Estimated by a model fitted to DFT

Task: estimate the estimated HSE06 result for the C_O-Li_Hf complex in monoclinic HfO2.
Answer: binding energy (positive if they attract) (C_O(+1) + Li_Hf(-3) → C_O–Li_Hf(-2)) 1.74 eV